Estimated by a model fitted to DFT

Q: What does surrogate HSE06 give for substitutional Au on the Si sublattice paired with a Co interstitial in silicon?
A: The binding energy (positive if they attract) (Au_Si(-1) + Co_i(0) → Au_Si–Co_i(-1)) is 1.36 eV.

Task: estimate the ML-estimated r2SCAN result for Nb_i with charge +1 in ZnS in F-43m (zinc-blende).
Answer: hopping barrier for long-range diffusion 1.16 eV

Q: What does ML-predicted HSE06 give for Na at a site normally held by Zn as a nearest neighbour of a single P atom replacing Zn in wurtzite ZnO in P63mc?
A: The binding energy evaluated at the conduction band's bottom is 0.81 eV.

Task: estimate the ML-predicted HSE06 result for a nearest-neighbor pair of C at a Si site and substitutional Ba on the Si sublattice in α-quartz SiO2 (remark: shallow levels aren't counted).
Answer: position of the -1/-2 level above the VBM 3.61 eV

Task: estimate the ML-HSE06 result for La at a site normally held by Hf as a nearest neighbour of the Ag_Hf substitutional defect in polar orthorhombic HfO2 (remark: shallow levels aren't counted).
Answer: (-3/-4) level measured from the valence band maximum 2.09 eV

Q: What does estimated r2SCAN give for Si on interstitial sites in the -2 charge state in α-Al2O3?
A: The activation energy for migration is 2.02 eV.

Q: What does ML-estimated HSE06 give for an interstitial Cl atom paired with N on the C sublattice at nearest-neighbour distance in 4H-SiC?
A: The complex binding energy, N_C(+1) + Cl_i(+1) → N_C–Cl_i(+2) is -0.26 eV.

Task: estimate the ML-predicted r2SCAN result for Ni migration by the interstitial mechanism in LiTaO3 in R3c (rhombohedral, charge +3).
Answer: rate-limiting migration barrier 1.78 eV

Task: estimate the ML-predicted r2SCAN result for W atom at an interstitial site, q = +3 in Ga2O3 (β-phase).
Answer: migration barrier 1.5 eV

Q: What does estimated HSE06 hybrid DFT give for C on O's site next to interstitial vanadium (V, which isn't a vacancy) in cubic Y2O3 in Ia-3?
A: The binding energy Eb (energy cost of separating the pair) for (C_O-vanadium_i)^+5 formed from C_O^+3 + vanadium_i^+2 is -0.59 eV.

Task: estimate the ML-estimated r2SCAN result for Ge_C with a neighbouring V_C in TaC in Fm-3m (rock-salt).
Answer: hopping barrier for long-range diffusion 4.5 eV

Task: estimate the ML-estimated DFT-HSE06 result for a pair made of interstitial vanadium and a substitutional As impurity in Ge.
Answer: binding energy (positive if they attract) (Fermi level at mid-gap) -0.05 eV